# Values estimated by a neural network for real and hypothetical materials

According to ML-r2SCAN+rVV10 with HSE06 band edges, monolayer BiOBr on HfSiS (remark: this method failed a lab check) has an E_c − E_F at the interface of -0.07 eV.
At the ML-r2SCAN+rVV10 with HSE06 band edges level, 1L-PtS2 in contact with MoSi2 (110) (remark: this method failed a lab check) shows an E_c − E_F at the interface of 1.01 eV.